Estimated by a model fitted to DFT

## hexagonal La2O3 in P-3m1, Cd on La's site next to interstitial Na
ML-estimated HSE06 hybrid DFT results
remark: shallow levels aren't counted
transition level above valence band (+1/0): 0.66 eV

## α-quartz SiO2 in P3221, F on O's site next to S on O's site
surrogate HSE06 hybrid DFT results
remark: shallow levels aren't counted
transition level above valence band (+2/+1): 0.49 eV

## alpha-Al2O3 in R-3c, Ga on O's site next to Mo on Al's site
ML-estimated HSE06 hybrid DFT results
remark: shallow levels aren't counted
transition level above valence band (+8/+7): 0.7 eV

## CdTe, complex of a Sr dopant on a Cd site and a Hf dopant on a Cd site
ML-predicted HSE06 hybrid DFT results
remark: shallow levels aren't counted
transition level above valence band (+2/0): 1.5 eV

## hafnon (HfSiO4), complex of a Co interstitial and a W dopant on a Hf site
ML-estimated HSE06 hybrid DFT results
remark: shallow levels aren't counted
transition level above valence band (+5/+4): 0.27 eV

## beta-Ga2O3 in C2/m, complex of a Ti dopant on a Ga site and an O-on-Ga antisite
surrogate HSE06 hybrid DFT results
remark: shallow levels aren't counted
transition level above valence band (+3/+2): 0.57 eV

## monoclinic HfO2 in P21/c, complex of an O interstitial and an Y dopant on a Hf site
ML-predicted HSE06 hybrid DFT results
remark: shallow levels aren't counted
transition level above valence band (+2/+1): 0.24 eV

## GaAs, complex of a vacancy on the Ga sublattice and a Na dopant on a Ga site
ML-HSE06 hybrid DFT results
remark: shallow levels aren't counted
transition level above valence band (-1/-2): 0.61 eV

## Si, complex of Te at a substitutional site and F at a substitutional site
surrogate HSE06 hybrid DFT results
remark: shallow levels aren't counted
transition level above valence band (+2/+1): 0.15 eV

## ZnSe, complex of a Zn-on-Se antisite and a Be dopant on a Zn site
ML-estimated HSE06 hybrid DFT results
remark: shallow levels aren't counted
transition level above valence band (+2/0): 1.5 eV

## hexagonal GeO2, complex of a Zr dopant on a Ge site and an Al dopant on a Ge site
ML-estimated HSE06 hybrid DFT results
remark: shallow levels aren't counted
transition level above valence band (+1/0): 0.67 eV

## InP, complex of a Ga dopant on a P site and a Ga dopant on a P site
estimated HSE06 hybrid DFT results
remark: shallow levels aren't counted
transition level above valence band (+2/0): 0.62 eV

## rhombohedral perovskite LaAlO3, complex of a Zr dopant on a La site and a Ga dopant on a La site
ML-estimated HSE06 hybrid DFT results
remark: shallow levels aren't counted
transition level above valence band (+1/-1): 4.42 eV

## GaN, complex of an In dopant on a Ga site and an Ag dopant on a Ga site
estimated HSE06 hybrid DFT results
remark: shallow levels aren't counted
transition level above valence band (0/-1): 0.92 eV

## InGaZnO4 in P2/m, Al on Zn's site next to Fe on Ga's site, an ordered alloy
ML-HSE06 hybrid DFT results
remark: shallow levels aren't counted
transition level above valence band (+2/+1): 0.03 eV

## cubic BN in F-43m, complex of a Fe dopant on a B site and an Ag dopant on a B site
ML-HSE06 hybrid DFT results
remark: shallow levels aren't counted
transition level above valence band (-1/-2): 2.9 eV

## monoclinic ZrO2 in P21/c, complex of a Co interstitial and a Ca dopant on a Zr site
surrogate HSE06 hybrid DFT results
remark: shallow levels aren't counted
transition level above valence band (-1/-2): 4.35 eV

## cubic CaF2, complex of a Si dopant on a Ca site and an In dopant on a Ca site
ML-predicted HSE06 hybrid DFT results
remark: shallow levels aren't counted
transition level above valence band (+1/-1): 7.46 eV

## 4H-SiC, complex of a Ti dopant on a Si site and an Au dopant on a C site
estimated HSE06 hybrid DFT results
remark: shallow levels aren't counted
transition level above valence band (+1/0): 0.83 eV

## wurtzite ZnO in P63mc, Cu on Zn's site next to Sc on Zn's site
ML-predicted HSE06 hybrid DFT results
remark: shallow levels aren't counted
transition level above valence band (+1/0): 2.23 eV

## AlN, complex of a Na dopant on an Al site and a Li dopant on an Al site
ML-estimated HSE06 hybrid DFT results
remark: shallow levels aren't counted
transition level above valence band (-1/-2): 1.93 eV

## monoclinic HfZrO4 in Pc, complex of a Fe interstitial and a Re dopant on a Zr site, atomically ordered alloy
surrogate HSE06 hybrid DFT results
remark: shallow levels aren't counted
transition level above valence band (+5/+4): 2.14 eV

## rutile TiO2 in P42/mnm, Ag on Ti's site next to Zr on Ti's site
surrogate HSE06 hybrid DFT results
remark: shallow levels aren't counted
transition level above valence band (+1/0): 0.3 eV

## C-type Sc2O3, complex of a F dopant on an O site and a C dopant on a Sc site
ML-predicted HSE06 hybrid DFT results
remark: shallow levels aren't counted
transition level above valence band (-2/-4): 4.89 eV